Machine-learning estimates, not calculations

compound  symmetry  case  method  remark  result
YF3  Pnma  Co migration by the interstitial mechanism, orthorhombic, charge +1  ML-estimated r²SCAN  -  migration barrier 1.36 eV
ZnO  -  In_Zn-Li_i  estimated HSE  -  binding energy (positive if they attract) (In_Zn(+1) + Li_i(+1) → In_Zn–Li_i(+2)) -0.49 eV
2H-WS2  P63/mmc  Mg on W's site next to interstitial S  ML-estimated HSE  -  binding energy (positive if they attract) (Mg_W(-1) + S_i(0) → Mg_W–S_i(-1)) 0.94 eV
diamond (C)  -  Be_C-In_C  ML-estimated HSE  shallow levels aren't counted  transition level above valence band (0/-1) 2.3 eV
α-quartz SiO2  -  Al_Si-V_Si  ML-HSE  shallow levels aren't counted  transition level above valence band (0/-1) 2.16 eV
4H-SiC  #186  Ni_C-Ti_Si  ML-estimated HSE  -  binding energy (positive if they attract) (between neutral defects) 0.82 eV
bixbyite In2O3  #206  Se_O-Te_O  ML-predicted HSE  -  binding energy (positive if they attract) (between neutral defects) 0.34 eV
ZnTe  -  Ga_Zn-Li_i  estimated HSE  shallow levels aren't counted  transition level below conduction band (+2/0) 0.61 eV
β-Ga2O3  #12  C_Ga-F_i  ML-HSE  shallow levels aren't counted  transition level above valence band (+2/+1) 0.46 eV
monoclinic ZrO2  P21/c  Fe on Zr's site next to a vacancy of Zr  estimated HSE  -  binding energy (positive if they attract) (Fermi level at the conduction band's bottom) -1.2 eV
wurtzite AlN  P63mc  Mg on Al's site next to Na on Al's site  surrogate HSE  shallow levels aren't counted  transition level below conduction band (0/-1) 4.6 eV
Si  -  Ag_Si-Se_Si  ML-HSE  shallow levels aren't counted  transition level above valence band (+2/+1) 0.02 eV
rutile (TiO2)  -  Li_Ti-N_i  ML-predicted HSE  -  binding energy (positive if they attract) (Fermi level at the host's own trapped hole's level) 1 eV
sapphire (Al2O3)  -  F_i-O_i  ML-predicted HSE  -  binding energy (positive if they attract) (between neutral defects) 0.76 eV
sinoite (Si2N2O)  -  C_i-K_i  ML-estimated HSE  -  binding energy (positive if they attract) (C_i(+2) + K_i(+1) → C_i–K_i(+3)) -1.21 eV
polar orthorhombic HfO2  #29  As–vacancy pair moving on the O sublattice, charge state +1  estimated HSE  -  migration barrier 2.14 eV
cubic Sc2O3  #206  Al_Sc-Na_i  ML-estimated HSE  -  binding energy (positive if they attract) (Al_Sc(0) + Na_i(0) → Al_Sc–Na_i(0)) 0.67 eV
zinc-blende BAs  #216  La_i migration, charge state +3  surrogate r²SCAN  -  migration barrier 2.37 eV
GaAs  -  Cu_Ga-Mg_Ga  ML-predicted HSE  -  binding energy (positive if they attract) (between neutral defects) 0.16 eV
GaP  -  Mo_Ga-N_P  ML-estimated HSE  shallow levels aren't counted  transition level above valence band (0/-1) 1.63 eV
InGaZnO4  P2/m  Ca on In's site next to Nb on Zn's site, an ordered alloy  ML-estimated HSE  -  binding energy (positive if they attract) (Ca_In(-1) + Nb_Zn(+3) → Ca_In–Nb_Zn(+2)) 1 eV
InP  -  Li_In-Ni_In  ML-estimated HSE  -  binding energy (positive if they attract) (between neutral defects) 0.64 eV
hexagonal BN  -  Al_B-La_B  ML-estimated HSE  shallow levels aren't counted  transition level above valence band (+2/+1) 0.58 eV
wurtzite GaN  P63mc  Mg on Ga's site next to Se on N's site  ML-predicted HSE  -  binding energy (positive if they attract) (between neutral defects) 3.69 eV